{"compound": "Pd₃P₂Se₆S₂", "space_group": "P3̄m1, No. 164", "method": "ML-r2SCAN+rVV10", "electron band mass [m0]": 0.61}
{"compound": "monolayer PdSe2 on Pt(100)", "method": "ML-r2SCAN+rVV10", "energy per unit area to separate the interface into unrelaxed slabs [J/m^2]": 2.27}
{"compound": "Ta₂Zn₄O₉", "space_group": "P2₁, No. 4", "system": "Li_{Zn}", "method": "ML-DD-RSH-CAM", "remark": "further charges may be stable", "(+/0) level relative to the valence band maximum [eV]": 1.37}
{"compound": "Pt₂Si(112)/Yb(111) interface", "method": "ML-r2SCAN+rVV10", "remark": "this method failed a lab check", "work of separation [J/m^2]": 3.37}
{"compound": "V₄Si₂Sb₅Te₂Ir₇", "space_group": "R3m, No. 160", "method": "ML-r2SCAN", "predicted band gap [eV]": 0.12}
{"compound": "VMoB₂", "space_group": "Amm2, No. 38", "method": "ML-r2SCAN", "room-temperature resistivity [μΩ cm]": 12.9}
{"compound": "junction between Ga₀.₉₃₇₅In₀.₀₆₂₅P and GaP₀.₅As₀.₅ on a (001) AlP substrate", "method": "ML-HSE06 + spin-orbit coupling", "remark": "this method failed a lab check", "VBO (first layer − the second layer) [eV]": -0.35}
{"compound": "Sc₃In on a H-terminated diamond(001) substrate", "method": "ML-r2SCAN with HSE06 band edges", "remark": "this method failed a lab check", "n-type Schottky barrier height [eV]": 4.53}
{"compound": "Mn₃NiS₆", "space_group": "Ccc2, No. 37", "method": "ML-HSE06 with spin-orbit coupling", "predicted band gap [eV]": 0.04}
{"compound": "ZrHf₂N", "space_group": "Cmmm, No. 65", "system": "(021) facet", "method": "ML-r2SCAN", "specific surface energy [J/m^2]": 2.22}
{"compound": "RhNi₃Ge₄", "space_group": "P3̄, No. 147", "method": "ML-r2SCAN", "bulk modulus B [GPa]": 159}
{"compound": "PbIrZnF₉", "space_group": "Pm, No. 6", "method": "ML-DD-r2SCANH with spin-orbit coupling", "predicted band gap [eV]": 3.50}
{"compound": "W₆O", "space_group": "C2/m, No. 12", "system": "(131̄) facet", "method": "ML-r2SCAN", "WF [eV]": 4.73}
{"compound": "Pd₃₈Si₁₁N₅₁ glass (density 2.648 g/cm³)", "method": "ML-r2SCAN+rVV10", "remark": "a learned potential made the glass", "Young's modulus (Y) [GPa]": 139}
{"compound": "ThYB₄C₂", "space_group": "Pbam, No. 55", "system": "(010) facet", "method": "ML-r2SCAN", "specific surface energy [J/m^2]": 2.03}
{"compound": "film of InPS₄(100) on InP(100), lattice match 2", "method": "ML-r2SCAN+rVV10 with HSE06 band edges", "VBO (film − the substrate) [eV]": -0.95}
{"compound": "LaCl₃", "space_group": "P6₃/m, No. 176", "method": "ML-r2SCAN and r2SCAN+rVV10", "static dielectric constant": 8.7}
{"compound": "CoB₃", "space_group": "P6₃/mmc, No. 194", "method": "ML-r2SCAN", "bulk modulus B [GPa]": 277}
{"compound": "amorphous La55Sb40Ti5 oxide", "method": "ML-r2SCAN", "remark": "a learned potential made the glass", "energy of formation (E_form) [eV per atom]": -2.83}
{"compound": "In₂Sc₄O₉", "space_group": "P4/mmm, No. 123", "method": "ML-HSE06", "predicted band gap [eV]": 4.35}
{"compound": "Zn₆Mg₇Ge₁₂Te₂₅", "space_group": "P1, No. 1", "system": "(101) facet, from the bulk band edges", "method": "ML-HSE06", "ionization energy [eV]": 5.19}
{"compound": "Pd₉Ag₂Ta₃Hf₂", "space_group": "P6₃mc, No. 186", "method": "ML-r2SCAN", "modulus of elasticity in shear [GPa]": 68}
{"compound": "AlY₈", "space_group": "I4/mmm, No. 139", "system": "(116) facet", "method": "ML-r2SCAN", "WF [eV]": 3.16}
{"compound": "Mg₃Ti₄B₆", "space_group": "P6̄m2, No. 187", "method": "ML-r2SCAN", "modulus of elasticity in shear [GPa]": 94}
{"compound": "ScCo₃CuSi₂Rh", "space_group": "P4mm, No. 99", "method": "ML-r2SCAN", "modulus of elasticity in shear [GPa]": 95}
{"compound": "PbZr0.25Sn0.75O3/PbSnO3 on Ba0.5Pb0.5ZrO3(001)", "method": "an ML model of a dielectric-dependent hybrid + spin-orbit coupling", "remark": "this method failed a lab check", "CBO (second layer − the first layer) [eV]": -0.65}
{"compound": "amorphous Al63Ta21Si11Ti5 oxide", "method": "an ML model of a learned potential", "mass per unit volume [g/cm3]": 4.11}
{"compound": "(TiO₂)₀.₄₅₄(Ta₂O₅)₀.₂₂₇(GeO₂)₀.₃₁₉ glass", "method": "ML-r2SCAN+rVV10", "remark": "a learned potential made the glass", "density (d) [g/cm3]": 5.45}
{"compound": "TlHf₄N₂", "space_group": "Cmcm, No. 63", "system": "(100) facet", "method": "an ML model of the study of adsorption in HSE06+D4 (starting from r2SCAN's structures)", "HSE06+D4 adsorption energy of hydrogen [eV]": -1.38}
{"compound": "IrOsMoLi", "space_group": "F4̄3m, No. 216", "system": "(310) facet", "method": "ML-r2SCAN+rVV10", "specific surface energy [J/m^2]": 3.25}
{"compound": "Ag₃Sn(001)/LiOH(001) contact", "method": "ML-r2SCAN+rVV10 with HSE06 band edges", "remark": "this method failed a lab check", "n-type Schottky barrier height [eV]": 3.23}
{"compound": "amorphous Ho71Ba29 oxide", "method": "ML-r2SCAN+rVV10", "remark": "a learned potential made the glass", "formation energy relative to the pure elements [eV per atom]": -3.47}